Surrogate-model predictions

ML-estimated hybrid DFT (HSE06) predicts that a complex of sulfur at the oxygen position and aluminum at the hafnium position (S_{O}–Al_{Hf}) in ferroelectric orthorhombic hafnium oxide (remark: shallow levels aren't counted) has a transition level ε(+5/+3) measured from the VBM of 1.23 eV.